Surrogate-model predictions

According to surrogate r²SCAN+rVV10, LiPb(101̄1) covered by NiGe(001) has a work of separation of 1.6 J/m². At the surrogate r²SCAN+rVV10 level, Fm-3m K2Pt(111) on R-3c NdAlO3(10-11) shows a work of separation of 0.9 J/m². According to surrogate r²SCAN+rVV10, LaCuOSe(100) covered by TaB₂(101̄1) (remark: this method failed a lab check: work of separation) has a work of separation of 1.3 J/m². At the surrogate r²SCAN+rVV10 level, CsAgO(110) covered by CaCN₂(112̄0) shows a work of separation of 0.7 J/m². At the surrogate r²SCAN+rVV10 level, LaOS(110) covered by Ag(111) (remark: this method failed a lab check: work of separation) shows a work of separation of 0.8 J/m². According to surrogate r²SCAN+rVV10, I-42m NiSi3P4(100) on I-4 ZnGa2S4(100) has a work of separation of 1 J/m². At the surrogate r²SCAN+rVV10 level, TaN(101̄0) [P6̄m2] covered by TiAl(001) shows a work of separation of 5.4 J/m². According to surrogate r²SCAN+rVV10, MnS(100) covered by CoSi₂(110) (remark: this method failed a lab check: work of separation) has a work of separation of 1.2 J/m². According to surrogate r²SCAN+rVV10, LaMg(110) covered by rock-salt NbN(100) has a work of separation of 2 J/m². At the surrogate r²SCAN+rVV10 level, NbP(101) covered by IrO₂(110) shows a work of separation of 3.2 J/m². At the surrogate r²SCAN+rVV10 level, the WSi-ended W₅Si₃(110) (W5Si3 structure)–Rh(111) interface (remark: this method has passed no lab check, and failed one on pairs that react) shows a work of separation of 5.2 J/m². At the surrogate r²SCAN+rVV10 level, ZnO(101̄0) covered by Ta₂C(011̄1) (remark: this method failed a lab check: work of separation) shows a work of separation of 2.5 J/m². At the surrogate r²SCAN+rVV10 level, CaHCl(001) covered by TiP₂S₆(100) shows a work of separation of 0.2 J/m². According to surrogate r²SCAN+rVV10, Si₂CN₄(100) covered by FeNi₃(110) (remark: this method failed a lab check: work of separation) has a work of separation of 1.9 J/m². At the surrogate r²SCAN+rVV10 level, NbGe₂(0001) covered by Ag(100) shows a work of separation of 2.1 J/m². At the surrogate r²SCAN+rVV10 level, Pm-3m ZrRh3(110) on I4/mmm Bi2O2Se(103) (remark: this method failed a lab check: work of separation) shows a work of separation of 2.2 J/m². At the surrogate r²SCAN+rVV10 level, PrOBr(001) covered by Pd(100) (remark: this method failed a lab check: work of separation) shows a work of separation of 0.7 J/m². At the surrogate r²SCAN+rVV10 level, BaHfN₂(001) covered by zinc-blende BN(100) shows a work of separation of 1.3 J/m². At the surrogate r²SCAN+rVV10 level, Im-3m Fe(110) on Immm Rb2PtS2(001) (remark: this method failed a lab check: work of separation) shows a work of separation of 0.5 J/m². According to surrogate r²SCAN+rVV10, AlP(100) covered by VNi₃(001) (remark: this method failed a lab check: work of separation) has a work of separation of 3.5 J/m². According to surrogate r²SCAN+rVV10, Bi₂Se₃(0001) covered by rhombohedral Ga₂O₃(0001) has a work of separation of 0.4 J/m². According to surrogate r²SCAN+rVV10, Cu₃Sn(100) covered by Pd₂B(010) has a work of separation of 2.4 J/m². According to surrogate r²SCAN+rVV10, hexagonal CdSe(101̄0) covered by Y₅Si₃(0001) (remark: this method failed a lab check: work of separation) has a work of separation of 1.9 J/m². According to surrogate r²SCAN+rVV10, VNi₃(101) covered by NdHg(110) has a work of separation of 3.4 J/m².